Surrogate-model predictions

{"compound": "rutile germania", "space_group": "P42/mnm, No. 136", "system": "Fe diffusing interstitially, q = +3", "method": "ML-predicted r²SCAN", "migration barrier [eV]": 0.77}
{"compound": "bulk 2H-tungsten diselenide", "space_group": "P63/mmc, No. 194", "system": "Ru diffusing interstitially, q = 0", "method": "surrogate HSE", "migration barrier [eV]": 1.48}
{"compound": "InP", "space_group": "F-43m", "system": "C migration by the interstitial mechanism, zinc-blende, charge +4", "method": "ML-estimated HSE", "migration barrier [eV]": 1.8}
{"compound": "wurtzite zinc oxide", "space_group": "P63mc, No. 186", "system": "Cu diffusing interstitially, q = +2", "method": "ML-r²SCAN", "migration barrier [eV]": 0.52}
{"compound": "tetragonal zirconium dioxide", "space_group": "P42/nmc, No. 137", "system": "migration of the Ge_Zr–V_Zr pair, q = -4", "method": "ML-predicted r²SCAN", "migration barrier [eV]": 2.83}
{"compound": "fcc nickel", "space_group": "Fm-3m, No. 225", "system": "migration of the N_Ni–V_Ni pair", "method": "ML-r²SCAN", "migration barrier [eV]": 1.25}
{"compound": "bixbyite indium(III) oxide", "space_group": "Ia-3, No. 206", "system": "migration of the Cu_In–V_In pair, q = -4", "method": "estimated HSE", "migration barrier [eV]": 1.84}
{"compound": "3C-silicon carbide", "space_group": "F-43m, No. 216", "system": "migration of the Ta_Si–V_Si pair, q = 0", "method": "estimated r²SCAN", "migration barrier [eV]": 4.88}